Rough figures, taken from calculations and perturbed at random

With approximate HSE06 hybrid DFT, we obtain for a nearest-neighbor Ga_Sn–Nb_Sn pair in tetragonal rutile SnO2 a (+1/0) defect level above the top of the valence band of 0.43 eV.
With approximate HSE06 hybrid DFT, we obtain for Ca diffusing interstitially in corundum Al2O3 (q=+2) a 3D migration barrier of 3.09 eV.
With approximate HSE06 hybrid DFT, we obtain for Mg on Si's site next to interstitial F in alpha-quartz SiO2 (P3221) (remark: Mg_Si–F_i(+2) can rearrange into a lower defect; the host may rearrange around Mg_Si–F_i(+2); Mg_Si–F_i can rearrange into a lower defect; the host may rearrange around Mg_Si(+1); a lower state of Mg_Si(+1) may be missing; F_i(+1) can rearrange into a lower defect; F_i can rearrange into a lower defect) a binding energy (Fermi energy at the valence band edge, energy cost of separating the pair) of 1.14 eV.
With approximate HSE06 hybrid DFT, we obtain for Se on S's site next to a vacancy of Mo in 2H-MoS2 (P63/mmc) a (0/-1) defect level below the bottom of the conduction band of 1.29 eV.
Calculations on a nearest-neighbor Hf_Zr–Ta_Zr pair in monoclinic ZrO2 (P21/c, No. 14) with approximate HSE06 hybrid DFT yield a binding energy (Hf_Zr^{0} + Ta_Zr^{0} ⇌ (Hf_Zr–Ta_Zr)^{0}, energy cost of separating the pair) of 0.07 eV.
With approximate HSE06 hybrid DFT, we obtain for a nearest-neighbor O_P–Zn_Ga pair in zinc-blende GaP (F-43m, No. 216) a binding energy (Fermi energy at the valence band edge, energy cost of separating the pair) of 0.79 eV.
With approximate r2SCAN meta-GGA, we obtain for the vanadium–vacancy pair moving on the Nb sublattice in bcc Nb a 3D migration barrier of 0.34 eV.
Calculations on a nearest-neighbor Ca_La–Mg_Al pair in rhombohedral LaAlO3 (R-3c, No. 167) with approximate HSE06 hybrid DFT (remark: the host may rearrange around Ca_La–Mg_Al(+1)) yield a donor ionization energy (+1/0) of 5.18 eV.
With approximate HSE06 hybrid DFT, we obtain for a nearest-neighbor B_Si–Cr_i pair in diamond cubic Si (Fd-3m, No. 227) a binding energy (B_Si^{-1} + Cr_i^{+1} + h⁺ ⇌ (B_Si–Cr_i)^{+1}, energy cost of separating the pair) of 0.48 eV.
With approximate HSE06 hybrid DFT, we obtain for a nearest-neighbor F_O–Sr_Hf pair in HfO2 (hafnium oxide) (Pca21, No. 29) (remark: the host may rearrange around F_O–Sr_Hf(+1)) a binding energy (F_O^{+1} + Sr_Hf^{0} ⇌ (F_O–Sr_Hf)^{+1}, energy cost of separating the pair) of 0.58 eV.
With approximate HSE06 hybrid DFT, we obtain for Co migration by the interstitial mechanism in InGaZnO4 (P2/m) (ordered crystalline, charge +2, unpaired electrons: 3) a migration barrier along [0 1 0] of 0.6 eV.
Calculations on Cr diffusing interstitially in zinc-blende ZnSe (q=+2, unpaired electrons: 4) with approximate HSE06 hybrid DFT yield a 3D migration barrier of 0.83 eV.
Calculations on a nearest-neighbor Al_Ge–Ga_Ge pair in diamond-cubic Ge with approximate HSE06 hybrid DFT (remark: Al_Ge–Ga_Ge(-1) may not be converged) yield a (-1/-2) defect level above the top of the valence band of 0.19 eV.
With approximate HSE06 hybrid DFT, we obtain for a nearest-neighbor As_N–Zn_Ga pair in α-GaN (remark: As_N–Zn_Ga can rearrange into a lower defect) a binding energy (As_N^{+1} + Zn_Ga^{-1} ⇌ (As_N–Zn_Ga)^{0}, energy cost of separating the pair) of 1.38 eV.
With approximate HSE06 hybrid DFT, we obtain for a nearest-neighbor As_Si–P_Ge pair in zinc-blende Si0.5Ge0.5 (F-43m, No. 216) (alloy in an ordered configuration) (remark: As_Si–P_Ge(+2) can rearrange into a lower defect; As_Si–P_Ge can rearrange into a lower defect) a binding energy (As_Si^{+1} + P_Ge^{+1} ⇌ (As_Si–P_Ge)^{+2}, energy cost of separating the pair) of -0.54 eV.
Calculations on a nearest-neighbor Ge_Y–Hf_Y pair in C-type Y2O3 with approximate HSE06 hybrid DFT yield a binding energy (Fermi level at the host's own trapped hole's level, energy cost of separating the pair) of 0.06 eV.
Calculations on a nearest-neighbor C_N–Zn_Al pair in w-AlN with approximate HSE06 hybrid DFT (remark: C_N–Zn_Al(+3) has rearranged away from the named sites) yield a (+3/0) defect level above the top of the valence band of 0.97 eV.
With approximate HSE06 hybrid DFT, we obtain for Ge diffusing interstitially in zinc-blende CdTe (q=+2) a 3D migration barrier of 1.14 eV.
With approximate HSE06 hybrid DFT, we obtain for Ga diffusing interstitially in β-Si3N4 (q=+1) a migration barrier along [0 0 1] of 0.02 eV.
With approximate HSE06 hybrid DFT, we obtain for a nearest-neighbor Al_Si–P_C pair in 4H-SiC a binding energy (neutral pair from neutral constituents, energy cost of separating the pair) of 3.05 eV.
Calculations on Cr diffusing interstitially in orthorhombic YF3 (q=0, unpaired electrons: 4) with approximate r2SCAN meta-GGA yield a migration barrier along [0 1 0] of 0.7 eV.
Calculations on Ti on Mg's site next to a vacancy of O in MgO (Fm-3m) with approximate HSE06 hybrid DFT (remark: Ti_Mg–v_O(+4) may not be converged) yield a (+4/+3) defect level above the top of the valence band of 1.85 eV.
Calculations on a nearest-neighbor F_O–Mg_Zn pair in wurtzite ZnO with approximate HSE06 hybrid DFT yield a binding energy (neutral pair from neutral constituents, energy cost of separating the pair) of 0.1 eV.
With approximate HSE06 hybrid DFT, we obtain for a nearest-neighbor Al_Zr–La_Hf pair in ordered Hf0.5Zr0.5O2 (Pc, No. 7) (alloy in an ordered configuration) (remark: the host may rearrange around Al_Zr–La_Hf(+2); the host may rearrange around Al_Zr(+1); the host may rearrange around La_Hf(+1)) a binding energy (Al_Zr^{+1} + La_Hf^{+1} ⇌ (Al_Zr–La_Hf)^{+2}, energy cost of separating the pair) of 1.55 eV.
With approximate HSE06 hybrid DFT, we obtain for Ge migration by the interstitial mechanism in WS2 (P63/mmc) (bulk 2H, charge 0) (remark: r2SCAN's barrier changed by -0.12 eV from the smaller supercell to the larger, so it may not be converged in the cell's size) a barrier to migration along the (0 0 1) plane of 0.32 eV.
With approximate HSE06 hybrid DFT, we obtain for a nearest-neighbor Hf_Ga–V_O pair in beta-Ga2O3 (remark: Hf_Ga–v_O(+3) has rearranged away from the named sites) a binding energy (Hf_Ga^{+1} + V_O^{+2} ⇌ (Hf_Ga–V_O)^{+3}, energy cost of separating the pair) of -0.83 eV.
With approximate HSE06 hybrid DFT, we obtain for a nearest-neighbor Mg_Ti–H_i pair in tetragonal SrTiO3 (remark: sensitive to the host's soft mode; the perfect host can distort, which the reference lacks; the host may rearrange around Mg_Ti–H_i(+1)) a (+1/-1) defect level above the top of the valence band of 0.53 eV.
Calculations on N migration by the interstitial mechanism in TiC (Fm-3m) (rock-salt) with approximate r2SCAN meta-GGA yield a 3D migration barrier of 2.87 eV.
With approximate HSE06 hybrid DFT, we obtain for a nearest-neighbor Na_Sn–V_O pair in alpha-SnO a binding energy (Fermi energy at mid-gap, energy cost of separating the pair) of 0.78 eV.
With approximate HSE06 hybrid DFT, we obtain for Be on B's site next to a vacancy of N in BN (F-43m) (remark: v_N can rearrange into a lower defect) a binding energy (Be_B^{-1} + V_N^{+3} ⇌ (Be_B–V_N)^{+2}, energy cost of separating the pair) of 2.27 eV.
Calculations on Br diffusing interstitially in garnet Y3Al5O12 (q=+1) with approximate HSE06 hybrid DFT yield a 3D migration barrier of 0.87 eV.
With approximate HSE06 hybrid DFT, we obtain for a nearest-neighbor V_Ca–V_F pair in CaF2 (calcium fluoride) (Fm-3m, No. 225) a (-1/-2) defect level above the top of the valence band of 9.21 eV.